Estimated by a model fitted to DFT

Calculations on a ThRh₃(100)/ErMg(110) stack with ML-r2SCAN+rVV10 yield a work of separation W_sep of 4.24 J m⁻².